These calculated values have been blurred a little, so none is exact

Q: What does approximate HSE06 give for the Si-on-Hf substitution directly beside La substituting for Hf in HfZrO4 (Pc) (an ordered alloy) (remark: the host may rearrange around La_Hf–Si_Hf(+1))?
A: The energy lowering upon pairing, La_Hf(0) + Si_Hf(+1) → La_Hf–Si_Hf(+1) is 0.58 eV.

Q: What does approximate r2SCAN give for Fe atom at an interstitial site, q = 0 in diamond (unpaired electrons: 2)?
A: The long-range migration barrier (in all three dimensions) is 1.35 eV.

Q: What does approximate HSE06 give for a vacancy on the O sublattice immediately neighbouring F on the O sublattice in polar orthorhombic HfO2?
A: The pair binding energy (F_O(+1) + v_O(-1) → F_O–v_O(0)) is 0.56 eV.

Q: What does approximate HSE06 give for the nearest-neighbour configuration of the Si vacancy and a vacancy on the C sublattice in 4H-SiC (P63mc) (remark: v_Si can rearrange into a lower defect)?
A: The energy gain upon v_C(+2) + v_Si(-1) → v_C–v_Si(+1) is 3.21 eV.

Task: estimate the approximate HSE06 result for substitutional O on the N sublattice beside N on the B site in h-BN (P63/mmc).
Answer: complex binding energy for total charge +1 0.86 eV

Q: What does approximate HSE06 give for the C_Si substitutional defect as a nearest neighbour of the O monovacancy in α-quartz SiO2 (remark: C_Si–v_O(0) may not be converged; C_Si–v_O(0) has rearranged away from the named sites)?
A: The 0/-1 charge-state transition energy above the VBM is 6.62 eV.

Task: estimate the approximate HSE06 result for substitutional titanium on the aluminum sublattice beside gallium on the aluminum site in α-Al2O3.
Answer: location of ε(+1/0) above the valence band edge 4.2 eV

Q: What does approximate HSE06 give for the Fe_Ga-Sc_Ga complex in wurtzite GaN?
A: The E(+1/0) − E_VBM is -0.2 eV.

Q: What does approximate HSE06 give for a nearest-neighbor pair of indium in place of one silicon atom and bismuth substituting for silicon in silicon?
A: The stabilization energy of the pair in Bi_Si(+1) + In_Si(-1) → Bi_Si–In_Si(0) is 0.3 eV.

Task: estimate the approximate HSE06 result for Al on Zr's site next to Ta on Zr's site in m-ZrO2.
Answer: ε(0/-1) measured down from the conduction band edge 0.57 eV

Q: What does approximate HSE06 give for the Mg_Ga substitutional defect directly beside one Ga atom in place of a host As atom in zinc-blende GaAs (F-43m)?
A: The binding energy of the complex formed via Ga_As(+1) + Mg_Ga(-1) + 3 h⁺ → Ga_As–Mg_Ga(+3) is 1.15 eV.

Q: What does approximate HSE06 give for P substituting for Ge beside As at a Ge site in Ge-I?
A: The neutral complex dissociation energy is 0.38 eV.

Task: estimate the approximate HSE06 result for a nearest-neighbor pair of an aluminum vacancy and beryllium on the aluminum site in wurtzite AlN (remark: Be_Al–v_Al can rearrange into a lower defect; v_Al can rearrange into a lower defect).
Answer: binding energy (positive if they attract) (Fermi level at mid-gap) -0.89 eV